Machine-learning estimates, not calculations

{"compound": "cubic NiAl (110)/tetragonal MnIr (110) interface", "method": "estimated r2SCAN+rVV10", "work of separation W_sep [J/m^2]": 4.15}
{"compound": "tetragonal CoSn2 (101)/tetragonal AgAlTe2 (101) interface", "method": "estimated r2SCAN+rVV10", "remark": "this method failed a lab check: work of separation", "work of separation W_sep [J/m^2]": 0.62}
{"compound": "hexagonal YSi2 (10-10)/cubic Al (110) interface", "method": "estimated r2SCAN+rVV10", "work of separation W_sep [J/m^2]": 1.75}
{"compound": "interface between Ga (010) and Li-terminated LiAlO2 (101)", "method": "estimated r2SCAN+rVV10", "remark": "this method failed a lab check: a work of adhesion's change between two substrates", "work of separation W_sep [J/m^2]": 0.64}
{"compound": "tetragonal Cu2S (100)/tetragonal CuInS2 (110) interface", "method": "estimated r2SCAN+rVV10", "work of separation W_sep [J/m^2]": 0.66}
{"compound": "cubic ZnS (100)/orthorhombic K2S3 (010) interface", "method": "estimated r2SCAN+rVV10", "work of separation W_sep [J/m^2]": 0.79}
{"compound": "cubic NdS (100)/orthorhombic Sr2Ta2O7 (010) interface", "method": "estimated r2SCAN+rVV10", "remark": "this method failed a lab check: work of separation", "work of separation W_sep [J/m^2]": 0.95}
{"compound": "hexagonal WB2 (0001)/cubic YB12 (111) interface", "method": "estimated r2SCAN+rVV10", "work of separation W_sep [J/m^2]": 8.67}
{"compound": "Fd-3m YNi2(111) on P6222 TaGe2(0001)", "method": "estimated r2SCAN+rVV10", "work of separation W_sep [J/m^2]": 3.34}
{"compound": "orthorhombic NiB (010)/orthorhombic MoGe2 (101) interface", "method": "estimated r2SCAN+rVV10", "work of separation W_sep [J/m^2]": 2.84}
{"compound": "hexagonal Cr2AlC (10-10)/hexagonal WS2 (0001) interface", "method": "estimated r2SCAN+rVV10", "remark": "this method failed a lab check: work of separation", "work of separation W_sep [J/m^2]": 0.47}
{"compound": "tetragonal YSi2 (001)/rhombohedral Pd20Te7 (01-12) interface", "method": "estimated r2SCAN+rVV10", "work of separation W_sep [J/m^2]": 2.86}
{"compound": "cubic GaSb (110)/monoclinic BaBiO3 (010) interface", "method": "estimated r2SCAN+rVV10", "work of separation W_sep [J/m^2]": 1.32}
{"compound": "Fm-3m Li2S(110) on F-43m TiPtGe(100)", "method": "estimated r2SCAN+rVV10", "work of separation W_sep [J/m^2]": 0.93}
{"compound": "hexagonal Ti3Se4 (10-10)/hexagonal MnSb (10-10) interface", "method": "estimated r2SCAN+rVV10", "work of separation W_sep [J/m^2]": 1.12}
{"compound": "tetragonal CoSn2 (101)/hexagonal Ni3N (11-21) interface", "method": "estimated r2SCAN+rVV10", "work of separation W_sep [J/m^2]": 2.74}
{"compound": "tetragonal SrGa4 (112)/cubic CdS (110) interface", "method": "estimated r2SCAN+rVV10", "remark": "this method failed a lab check: work of separation", "work of separation W_sep [J/m^2]": 0.98}
{"compound": "trigonal Ta2N (10-10)/tetragonal WSi2 (001) interface", "method": "estimated r2SCAN+rVV10", "work of separation W_sep [J/m^2]": 4.19}
{"compound": "rhombohedral Ti5Al2C3 (0001)/tetragonal Co2B (110) interface", "method": "estimated r2SCAN+rVV10", "work of separation W_sep [J/m^2]": 5.03}
{"compound": "tetragonal CoGa3 (111)/hexagonal Co (10-10) interface", "method": "estimated r2SCAN+rVV10", "work of separation W_sep [J/m^2]": 3.22}
{"compound": "cubic NbIr3 (100)/orthorhombic NaMgF3 (010) interface", "method": "estimated r2SCAN+rVV10", "remark": "this method failed a lab check: work of separation", "work of separation W_sep [J/m^2]": 1.37}
{"compound": "P21/m ZrTe3(001) on I4/mmm WSi2(001)", "method": "estimated r2SCAN+rVV10", "work of separation W_sep [J/m^2]": 0.91}
{"compound": "orthorhombic GdGaO3 (100)/rhombohedral InF3 (10-14) interface", "method": "estimated r2SCAN+rVV10", "work of separation W_sep [J/m^2]": 2.82}
{"compound": "orthorhombic W2C (101)/trigonal Nd2O2Se (0001) interface", "method": "estimated r2SCAN+rVV10", "remark": "this method failed a lab check: work of separation", "work of separation W_sep [J/m^2]": 2.09}